According to ML-r2SCAN+rVV10, Li(110) on Mo-ended MoC(0001) (tungsten carbide structure) (remark: this method failed a lab check) has an angle of contact of 0 °.
According to ML-r2SCAN+rVV10, the Ta(110)–rock salt-structured TiC(110) interface (remark: this method failed a lab check) has an angle of contact of 22 °.
At the ML-r2SCAN+rVV10 level, the Na(110)–zircon-structured YVO₄(110) interface (remark: this method failed a lab check) shows an angle of contact of 8 °.
At the ML-r2SCAN+rVV10 level, the Pb(111)–C(110) (diamond type) interface (remark: this method failed a lab check) shows an angle of contact of 1 °.
At the ML-r2SCAN+rVV10 level, the Cu(111)–TiO₂(101) (anatase type) interface (remark: this method failed a lab check) shows an angle of contact of 125 °.
According to ML-r2SCAN+rVV10, the Ga(010)–β-YF3-structured YF₃(010) interface (remark: this method failed a lab check) has an angle of contact of 143 °.
At the ML-r2SCAN+rVV10 level, La(001) on Pd2Si(0001) (Fe2P structure) (remark: this method failed a lab check) shows an angle of contact of 1 °.
According to ML-r2SCAN+rVV10, the Ag(001)–SiC(110) (zinc blende type) interface (remark: this method failed a lab check) has an angle of contact of 64 °.
According to ML-r2SCAN+rVV10, the Na(110)–B-ended rhombohedral MoB2-structured MoB₂(0001) interface (remark: this method failed a lab check) has an angle of contact of 1 °.
At the ML-r2SCAN+rVV10 level, the Ir(001)–scheelite-structured CaMoO₄(112) interface (remark: this method failed a lab check) shows an angle of contact of 136 °.
At the ML-r2SCAN+rVV10 level, La(111) on ZrO2(100) (polar orthorhombic hafnia structure) (remark: this method failed a lab check) shows an angle of contact of 12 °.
According to ML-r2SCAN+rVV10, the Ir(001)–fluorite-structured CaF₂(111) interface (remark: this method failed a lab check) has an angle of contact of 148 °.